Estimates for ideal, clean interfaces

We ran surrogate r2SCAN+rVV10 on hexagonal Nb4AlC3(0001) with a hexagonal Ho(10-10) overlayer and found that its interface separation energy is 3.53 J/m².
We ran surrogate r2SCAN+rVV10 on cubic Sc4C3(110) with a cubic HfO2(110) overlayer and found that its interface separation energy is 3.62 J/m².
When trigonal SnS2(0001) with a cubic FeNi3(100) overlayer is calculated with surrogate r2SCAN+rVV10 (remark: this method failed a lab check: work of separation), the interface separation energy is 2.78 J/m².
We ran surrogate r2SCAN+rVV10 on I-42m Cu2HgGeS4(110) on P21/m ZrSe3(001) and found that its interface separation energy is 0.33 J/m².
When the La(111)/WO2(100) (tugarinovite type) interface is calculated with surrogate r2SCAN+rVV10 (remark: this method has passed no lab check, and failed one on pairs that react), the work of interfacial separation per unit area is 2.24 J/m².
When the Ba(110)/Nb2O5(100) (B-type pentoxide type) interface is calculated with surrogate r2SCAN+rVV10 (remark: this method failed a lab check: a work of adhesion's change between two substrates), the work of interfacial separation per unit area is 1.7 J/m².
When cubic Ba2MgWO6(111) with a tetragonal SnO2(101) overlayer is calculated with surrogate r2SCAN+rVV10, the interface separation energy is 1.48 J/m².
We ran surrogate r2SCAN+rVV10 on the Os(0001)/Hf-terminated SrHfO3(010) (orthorhombic perovskite type) interface (remark: this method failed a lab check: a work of adhesion's change between two substrates) and found that its work of interfacial separation per unit area is 1.65 J/m².
We ran surrogate r2SCAN+rVV10 on orthorhombic Y3TaO7(100) with a tetragonal CuGaS2(110) overlayer and found that its interface separation energy is 0.97 J/m².
When tetragonal MnIr(112) with a tetragonal W2B(101) overlayer is calculated with surrogate r2SCAN+rVV10, the interface separation energy is 4.77 J/m².
When hexagonal Tb(10-11) with a cubic Sc3InN(110) overlayer is calculated with surrogate r2SCAN+rVV10, the interface separation energy is 2.19 J/m².
When B32 LiGa(110) with a β-Co(111) overlayer is calculated with surrogate r2SCAN+rVV10, the interface separation energy is 2.91 J/m².
When rhombohedral NaInS2(10-11) with a TiSi2(111) [Fddd] overlayer is calculated with surrogate r2SCAN+rVV10 (remark: this method failed a lab check: work of separation), the interface separation energy is 0.55 J/m².
When orthorhombic Ca2Ge(100) with a B3 AlSb(110) overlayer is calculated with surrogate r2SCAN+rVV10, the interface separation energy is 0.89 J/m².
We ran surrogate r2SCAN+rVV10 on cubic InSb(110) with a rhombohedral Bi(01-12) overlayer (remark: this method failed a lab check: work of separation) and found that its interface separation energy is 0.64 J/m².
We ran surrogate r2SCAN+rVV10 on CrB-type TaB(010) with a hexagonal MoC(10-10) overlayer and found that its interface separation energy is 5.75 J/m².
When B2 TmTl(111) with a full-Heusler Co2FeSi(111) overlayer is calculated with surrogate r2SCAN+rVV10, the interface separation energy is 3.25 J/m².
When P-3m1 Ag2F(01-11) on Pnma Nb2C(100) is calculated with surrogate r2SCAN+rVV10, the interface separation energy is 2.99 J/m².
When hexagonal AuSn(10-10) with a cubic VN(100) overlayer is calculated with surrogate r2SCAN+rVV10, the interface separation energy is 0.89 J/m².
When P6/mmm MgB2(10-10) on R-3 Mo3Te4(10-11) is calculated with surrogate r2SCAN+rVV10, the interface separation energy is 1.13 J/m².
When P63mc CdS(10-10) on Fm-3m NaBr(100) is calculated with surrogate r2SCAN+rVV10, the interface separation energy is 0.3 J/m².
We ran surrogate r2SCAN+rVV10 on Fm-3m Ca(110) on Fm-3m TbAs(100) and found that its interface separation energy is 1.55 J/m².
We ran surrogate r2SCAN+rVV10 on the Ga(010)/Mg-terminated KMgF3(001) (cubic perovskite type) interface (remark: this method failed a lab check: a work of adhesion's change between two substrates) and found that its work of interfacial separation per unit area is 0.3 J/m².
We ran surrogate r2SCAN+rVV10 on cubic Fe(110) with a full-Heusler Co2FeAl(111) overlayer and found that its interface separation energy is 4.91 J/m².